| Crystal | Space group | Method | Electrical resistivity times electron mean free path (ρ·λ) for transport along the best axis [×10⁻¹⁶ Ω m²] |
|---|---|---|---|
| Pd4SnSe5 | C2/m | ML-DFT-r2SCAN | 22 |
| Y3TiAu4 | R-3m | ML-DFT-r2SCAN | 16 |
| CoRhP | P4/nmm | ML-DFT-r2SCAN | 16 |
| Co4Sn3Ta | I4/mmm | ML-DFT-r2SCAN | 20 |
| Sr2AgSn12Ge3 | P21/m | ML-DFT-r2SCAN | 28 |
| LaAuCu2 | Cmcm | ML-DFT-r2SCAN | 13 |
| Ta2TiMnN6 | Immm | ML-DFT-r2SCAN | 53 |
| ThFe4Co4Re3Ir6 | Amm2 | ML-DFT-r2SCAN | 17 |
| SrNiPtZn | R3m | ML-DFT-r2SCAN | 11 |
| Zr2Sc7In6Co5 | I-42m | ML-DFT-r2SCAN | 28 |
| Zr4Ni3Ga | Pmm2 | ML-DFT-r2SCAN | 13 |
| Sr2NiOZn6 | R-3m | ML-DFT-r2SCAN | 24 |
| Ti3Mn4Fe3S10 | P-6m2 | ML-DFT-r2SCAN | 42 |
| In5Fe4Cu5Pd5Pt4 | P2/m | ML-DFT-r2SCAN | 13 |
| TiHfPt4In2 | P-6m2 | ML-DFT-r2SCAN | 13 |
| Sr6Si3Tc3Ir9C2 | P1 | ML-DFT-r2SCAN | 24 |
| TiCr3Mn2N2 | P3m1 | ML-DFT-r2SCAN | 21 |
| Mg4RhGa5 | I4mm | ML-DFT-r2SCAN | 13 |
| Zr8Ru2N5 | P4/mmm | ML-DFT-r2SCAN | 15 |
| LaNi2PFe | Cmcm | ML-DFT-r2SCAN | 23 |
| Sr2PdZn3 | R-3m | ML-DFT-r2SCAN | 12 |
| ZrAu6Ge | C2/m | ML-DFT-r2SCAN | 17 |
| Ca2Ru2As2N | C2/m | ML-DFT-r2SCAN | 15 |
| EuLaN2 | R-3c | ML-DFT-r2SCAN | 96 |
| N3NiAl4 | P4/mmm | ML-DFT-r2SCAN | 13 |
| PrZr2Al6CuHg4 | Immm | ML-DFT-r2SCAN | 19 |
| Sr2Ca3LaY6Mg15Ag5 | C2/m | ML-DFT-r2SCAN | 18 |
| HfW2Zn | P4/mmm | ML-DFT-r2SCAN | 12 |
| SrIr2Mn | R-3m | ML-DFT-r2SCAN | 16 |
| Y4CCo2O | P2/m | ML-DFT-r2SCAN | 41 |
| Ca42Dy2As21NF9 | P4/mmm | ML-r2SCAN+rVV10 | 57 |
| YCu5Al2 | P4/mmm | ML-DFT-r2SCAN | 10 |